A fitted model's guesses for possibly hypothetical materials (not simulated directly)

ML-r²SCAN gives Y2CoS10 in Pbam a C13 of 22 GPa.
ML-r²SCAN gives rhombohedral Rh₂SnW in #166 a C13 of 160 GPa.
ML-r²SCAN predicts that NiRhPt6 in P4/mmm has a C13 of 208 GPa.
ML-r2SCAN+rVV10 gives rhombohedral Br₃CsTl in #148 a C13 of 14 GPa.
ML-r²SCAN predicts that tetragonal PdTi₄Zn₃ in #123 has a C13 of 116 GPa.
ML-r²SCAN gives trigonal Ba₂Ga₂NiPd₃ in #156 a C13 of 33 GPa.
ML-r²SCAN gives Zr5CuAl2 in Pbam a C13 of 80 GPa.
ML-r2SCAN+rVV10 predicts that RbYSe2 in I4/mcm has a C13 of 16 GPa.
ML-r2SCAN+rVV10 predicts that orthorhombic ErISe in #59 has a C13 of 9 GPa.
ML-r²SCAN gives Ca3PdSn5 in P-62m a C13 of 34 GPa.
ML-r²SCAN predicts that tetragonal Al₃MnV₄ in #139 has a C13 of 90 GPa.
ML-r²SCAN predicts that orthorhombic GeI₃Y₄ in #25 has a C13 of 24 GPa.
ML-r²SCAN predicts that orthorhombic AgGaPd₆ in #65 has a C13 of 141 GPa.
ML-r2SCAN+rVV10 gives orthorhombic AgBr₃Li₂ in #62 a C13 of 18 GPa.
ML-r²SCAN gives triclinic Al₂Cd₂FeMnTi₂ in #1 a C13 of 61 GPa.
ML-r²SCAN predicts that Si3Sn3PSe in Amm2 has a C13 of 23 GPa.
ML-r2SCAN+U predicts that NaTi2O4 in Pnma has a C13 of 95 GPa.
ML-r2SCAN+rVV10 gives monoclinic AlGaTe₃ in #9 a C13 of 16 GPa.
ML-r²SCAN gives rhombohedral GaHf₄OsRh₂ in #166 a C13 of 129 GPa.
ML-r²SCAN predicts that orthorhombic AuIr₃La₅Zn₂ in #70 has a C13 of 58 GPa.
ML-r²SCAN gives triclinic Al₂Be₂Ga₂InMg in #1 a C13 of 44 GPa.
ML-r²SCAN predicts that rhombohedral O₆PRuSn in #155 has a C13 of 105 GPa.
ML-r²SCAN gives orthorhombic CuP₃Si₂ in #44 a C13 of 71 GPa.
ML-r²SCAN gives In2CuSbP2O11 in Cmce a C13 of 98 GPa.